Estimates for ideal, clean interfaces

With ML-estimated r²SCAN+rVV10, we obtain for I4/mmm Ca4P2O(001) on C2/c GdNbO4(110) a work of separation per unit area of 1.3 J/m^2. With ML-estimated r²SCAN+rVV10, we obtain for a trigonal SiO2(01-11)/cubic RbCl(110) junction a work of separation per unit area of 0.8 J/m^2. Calculations on a cubic Nb3Pt(110)/cubic YB12(110) junction with ML-estimated r²SCAN+rVV10 yield a work of separation per unit area of 5.2 J/m^2. Calculations on Ir(001) on N-ended Ta2N(11−21) (ε-Fe2N structure) with ML-estimated r²SCAN+rVV10 (remark: this method has passed no lab check, and failed one on pairs that react) yield an interface separation energy of 3.9 J/m^2. With ML-estimated r²SCAN+rVV10, we obtain for Pm-3m SrTl(110) on Pm-3m HfRu(110) a work of separation per unit area of 2.2 J/m^2. With ML-estimated r²SCAN+rVV10, we obtain for P4/mmm CoPt(101) on I-42d CdGeAs2(101) (remark: this method failed a lab check: work of separation) a work of separation per unit area of 1.7 J/m^2. Calculations on a hexagonal PdTe(0001)/cubic LuMg(100) junction with ML-estimated r²SCAN+rVV10 yield a work of separation per unit area of 3.9 J/m^2. Calculations on a tetragonal Mo5Si3(101)/face-centered cubic Ni(111) junction with ML-estimated r²SCAN+rVV10 yield a work of separation per unit area of 4.3 J/m^2. With ML-estimated r²SCAN+rVV10, we obtain for Fd-3m SrPd2(100) on P21/c Co2Al9(001) a work of separation per unit area of 3.1 J/m^2. With ML-estimated r²SCAN+rVV10, we obtain for a tetragonal WSi2(001)/cubic RhSi(100) junction a work of separation per unit area of 3.4 J/m^2. With ML-estimated r²SCAN+rVV10, we obtain for a cubic La2O3(110)/orthorhombic RuGa2(111) junction a work of separation per unit area of 1.3 J/m^2. With ML-estimated r²SCAN+rVV10, we obtain for a cubic GaP(100)/cubic LiBr(100) junction a work of separation per unit area of 0.5 J/m^2. With ML-estimated r²SCAN+rVV10, we obtain for an α-CdP2(010)/orthorhombic Si2N2O(110) junction a work of separation per unit area of 1 J/m^2. With ML-estimated r²SCAN+rVV10, we obtain for an orthorhombic TiGe2(111)/hexagonal WC(10-10) junction a work of separation per unit area of 2.7 J/m^2. Calculations on Pbcn W2C(111) on P6/mmm YB2(10-11) with ML-estimated r²SCAN+rVV10 yield a work of separation per unit area of 3.7 J/m^2. With ML-estimated r²SCAN+rVV10, we obtain for a D022 NbGa3(001)/tetragonal Ir3Si(001) junction a work of separation per unit area of 5.2 J/m^2. With ML-estimated r²SCAN+rVV10, we obtain for the Be(0001)–Ta2B(101) (CuAl2 structure) interface (remark: this method has passed no lab check, and failed one on pairs that react) an interface separation energy of 4 J/m^2. With ML-estimated r²SCAN+rVV10, we obtain for the Ce(001)–ZrO2(100) (polar orthorhombic hafnia structure) interface (remark: this method failed a lab check: a work of adhesion's change between two substrates) an interface separation energy of 2.2 J/m^2. With ML-estimated r²SCAN+rVV10, we obtain for a D03 LaMg3(100)/monoclinic TaTe2(20-1) junction a work of separation per unit area of 1.5 J/m^2. With ML-estimated r²SCAN+rVV10, we obtain for an orthorhombic V6Si5(011)/perovskite GdGaO3(001) junction (remark: this method failed a lab check: work of separation) a work of separation per unit area of 1.8 J/m^2. With ML-estimated r²SCAN+rVV10, we obtain for a tetragonal Mn2Au(103)/rhombohedral Bi3Se4(0001) junction a work of separation per unit area of 1.5 J/m^2. With ML-estimated r²SCAN+rVV10, we obtain for a cubic RbAu(110)/B1 KI(110) junction a work of separation per unit area of 0.3 J/m^2. Calculations on an orthorhombic NiSi(111)/tetragonal CoGa3(100) junction with ML-estimated r²SCAN+rVV10 yield a work of separation per unit area of 2.8 J/m^2. With ML-estimated r²SCAN+rVV10, we obtain for an orthorhombic FeAl6(111)/hexagonal La(0001) junction a work of separation per unit area of 2.4 J/m^2.